Na₇Sr₈Ti₉ (R3̄m) by ML-r2SCAN, quasi-harmonic to first order => mean linear thermal expansion coefficient at 300 K from r2SCAN 22.3 ×10⁻⁶ K⁻¹
TaGa₂Ge₂ (Pnma) by ML-r2SCAN, quasi-harmonic to first order => mean linear thermal expansion coefficient at 300 K from r2SCAN 10.7 ×10⁻⁶ K⁻¹
YAu₄Zn₈ (I4/mmm) by ML-r2SCAN, quasi-harmonic to first order => mean linear thermal expansion coefficient at 300 K from r2SCAN 18.1 ×10⁻⁶ K⁻¹
Ta₃Ni (Pm3̄n) by ML-r2SCAN, quasi-harmonic to first order => mean linear thermal expansion coefficient at 300 K from r2SCAN 6.5 ×10⁻⁶ K⁻¹
Ca₄Ge₃O₁₀ (I4/mmm) by ML-r²SCAN => orientation-averaged linear expansion coefficient α(300 K) 9.7 ×10⁻⁶ K⁻¹
CdZn₃₆Mn₂PtTe₄₀ (P1) by ML-r²SCAN => orientation-averaged linear expansion coefficient α(300 K) 8.4 ×10⁻⁶ K⁻¹
Ba3RaSi4O12 (P-1) by ML-r²SCAN => orientation-averaged linear expansion coefficient α(300 K) 10.4 ×10⁻⁶ K⁻¹
Zr₁₆Bi₇BSbC₇ (Pmmn) by ML-r²SCAN => orientation-averaged linear expansion coefficient α(300 K) 8.0 ×10⁻⁶ K⁻¹
ZrNi₄ (P4/mbm) by ML-r2SCAN, quasi-harmonic to first order => mean linear thermal expansion coefficient at 300 K from r2SCAN 10.2 ×10⁻⁶ K⁻¹
Li₁₅Nb₈AlV₂O₃₄ (Pna2₁) by ML-r²SCAN => orientation-averaged linear expansion coefficient α(300 K) 14.1 ×10⁻⁶ K⁻¹
Th₃₁Hf (Pm3̄m) by ML-r2SCAN, quasi-harmonic to first order => mean linear thermal expansion coefficient at 300 K from r2SCAN 10.3 ×10⁻⁶ K⁻¹
LaRu₄Au₁₂ (Im3̄) by ML-r²SCAN => orientation-averaged linear expansion coefficient α(300 K) 13.2 ×10⁻⁶ K⁻¹
K₈Y₁₂Zn₃Pd₁₅Au₂ (Pmm2) by ML-r2SCAN, quasi-harmonic to first order => mean linear thermal expansion coefficient at 300 K from r2SCAN 17.3 ×10⁻⁶ K⁻¹
Dy₂NiSi₂ (C2/m) by ML-r2SCAN, quasi-harmonic to first order => mean linear thermal expansion coefficient at 300 K from r2SCAN 10.2 ×10⁻⁶ K⁻¹
Pd5Sn6 (P-3m1) by ML-r2SCAN, quasi-harmonic to first order => mean linear thermal expansion coefficient at 300 K from r2SCAN 14.0 ×10⁻⁶ K⁻¹
MgPt₈In₂ (Immm) by ML-r2SCAN, quasi-harmonic to first order => mean linear thermal expansion coefficient at 300 K from r2SCAN 10.7 ×10⁻⁶ K⁻¹
Pt₂HfO₆ (P3̄1m) by ML-r2SCAN, quasi-harmonic to first order => mean linear thermal expansion coefficient at 300 K from r2SCAN 3.7 ×10⁻⁶ K⁻¹
Al₃O₄(OH) (Cc) by ML-r²SCAN => orientation-averaged linear expansion coefficient α(300 K) 6.3 ×10⁻⁶ K⁻¹
BeGa₂GeN₄ (I4̄2m) by ML-r2SCAN+rVV10, quasi-harmonic to first order => mean linear thermal expansion coefficient at 300 K from r2SCAN 4.0 ×10⁻⁶ K⁻¹
chalcopyrite BeSiP₂ by ML-r²SCAN => orientation-averaged linear expansion coefficient α(300 K) 4.3 ×10⁻⁶ K⁻¹
Sc₂Al₃Ge₂ (R3m) by ML-r²SCAN => orientation-averaged linear expansion coefficient α(300 K) 12.9 ×10⁻⁶ K⁻¹
Al₂GaP₃ (Ama2) by ML-r²SCAN => orientation-averaged linear expansion coefficient α(300 K) 4.0 ×10⁻⁶ K⁻¹
zinc oxalate (P4₂/mbc) by ML-r²SCAN => orientation-averaged linear expansion coefficient α(300 K) 13.8 ×10⁻⁶ K⁻¹
HfZrS₃ (C2/m) by ML-r2SCAN, quasi-harmonic to first order => mean linear thermal expansion coefficient at 300 K from r2SCAN 9.2 ×10⁻⁶ K⁻¹
gallium(III) telluride (Cc) by ML-r²SCAN => orientation-averaged linear expansion coefficient α(300 K) 10.6 ×10⁻⁶ K⁻¹
EuTi₇Ga₄Ge₁₄ (I4/mmm) by ML-r2SCAN, quasi-harmonic to first order => mean linear thermal expansion coefficient at 300 K from r2SCAN 12.4 ×10⁻⁶ K⁻¹
CrGe₄ (P4/mmm) by ML-r²SCAN => orientation-averaged linear expansion coefficient α(300 K) 15.4 ×10⁻⁶ K⁻¹
cadmium germanium phosphide (I4̄2d) by ML-r2SCAN+rVV10 => orientation-averaged linear expansion coefficient α(300 K) 5.5 ×10⁻⁶ K⁻¹
V2PdMo (Fm-3m) by ML-r2SCAN, quasi-harmonic to first order => mean linear thermal expansion coefficient at 300 K from r2SCAN 8.3 ×10⁻⁶ K⁻¹
Ti3B2 (P4/mbm) by ML-r²SCAN => orientation-averaged linear expansion coefficient α(300 K) 6.4 ×10⁻⁶ K⁻¹
Ba4Li4Ge3N8 (C2/m) by ML-r²SCAN => orientation-averaged linear expansion coefficient α(300 K) 13.5 ×10⁻⁶ K⁻¹
Hf2Co6B (Fm-3m) by ML-r²SCAN => orientation-averaged linear expansion coefficient α(300 K) 9.3 ×10⁻⁶ K⁻¹